At the ML-r²SCAN+U level, Ra8Cr3CoO16 [I422, #97] shows a hole effective mass of 8.4 m_0.